Estimated by a model fitted to DFT

Q: What does estimated HSE06 give for the Si_Sn-Li_i pair in rutile SnO2?
A: The binding energy (positive if they attract) (Fermi level at the valence band's top) is 0.03 eV.

Task: estimate the ML-HSE06 result for boron replacing a gallium atom next to phosphorus replacing an indium atom in InGaZnO4 (P2/m) (an ordered alloy).
Answer: binding energy when E_F lies at the valence band's top 0.07 eV

Q: What does ML-estimated HSE06 give for a complex of substitutional nitrogen on the gallium sublattice and a K_i interstitial in wurtzite GaN?
A: The stabilization energy of the pair in N_Ga(0) + K_i(+1) → N_Ga–K_i(+1) is 0.92 eV.

Q: What does surrogate HSE06 give for Cl on O's site next to interstitial Ni in monoclinic ZrO2?
A: The neutral complex dissociation energy is 0.57 eV.

Q: What does surrogate HSE06 give for Cr on Si's site next to a vacancy of Si in SiGe, ordered as zinc blende (the real alloy is random)?
A: The reaction energy gain for Cr_Si(0) + v_Si(0) → Cr_Si–v_Si(0) is 0.46 eV.

Q: What does ML-predicted HSE06 give for Li on Al's site next to Zn on Al's site in sapphire (Al2O3) (remark: shallow levels aren't counted)?
A: The location of ε(-1/-2) above the valence band edge is 1.65 eV.

Q: What does surrogate HSE06 give for Cl on the O site paired with P replacing an O atom in fluorite CeO2?
A: The neutral binding energy is 1.97 eV.

Q: What does estimated HSE06 give for a complex of a Se_O substitution and yttrium in place of one titanium atom in rutile TiO2 (P42/mnm) (remark: shallow levels aren't counted)?
A: The thermodynamic charge transition level (+1/-1) from the valence band is 1.3 eV.

Task: estimate the surrogate HSE06 result for a P_N substitution beside substitutional oxygen on the nitrogen sublattice in beta-Si3N4 (remark: shallow levels aren't counted).
Answer: E(-1/-3) − E_VBM 5.06 eV

Q: What does estimated HSE06 give for Zn on the Ti sublattice with substitutional Li on the Ti site as its nearest neighbour in tetragonal SrTiO3?
A: The stabilization energy of the pair in Li_Ti(-1) + Zn_Ti(-2) → Li_Ti–Zn_Ti(-3) is 0.14 eV.

Q: What does ML-predicted r2SCAN give for substitutional S on the Si sublattice diffusing with a Si vacancy in TiSi2 (C54)?
A: The long-range migration barrier is 0.97 eV.

Q: What does ML-estimated HSE06 give for the 1NN complex of the Sc-on-Si substitution with an extra Mn atom between lattice sites in 4H-SiC?
A: The binding energy (positive if they attract) (between neutral defects) is 2.68 eV.

Task: estimate the estimated HSE06 result for a Fe_i interstitial beside a fluorine interstitial in ZnTe (F-43m).
Answer: complex binding energy, F_i(-1) + Fe_i(+2) → F_i–Fe_i(+1) 0.91 eV

Task: estimate the surrogate HSE06 result for Se on the P site paired with a P vacancy in charge state -2 in InP (F-43m) (zinc-blende).
Answer: activation energy for migration 2.46 eV

Q: What does estimated HSE06 give for a complex of one Cd atom in place of a host Hf atom and the Y_Hf substitutional defect at nearest-neighbour separation in HfO2 (Pca21) (remark: shallow levels aren't counted)?
A: The CBM-referenced depth of ε(0/-1) is 5.21 eV.

Task: estimate the ML-HSE06 result for a Si_S substitution next to a H atom at an interstitial site in molybdenite (MoS2) (P63/mmc) (remark: shallow levels aren't counted).
Answer: energy of the 0/-1 transition above the valence band top 0.49 eV